Learned estimates of DFT results

ML-r2SCAN+U+rVV10 predicts that the Co₂TcO₄(OH)₃(102̄) surface [P2₁/m, #11] has an ionization potential of 6.2 eV.
ML-r2SCAN gives the Cs₂GeH₆(111) surface [Fm3̄m, #225] a γ_surf of 0.1 J/m2.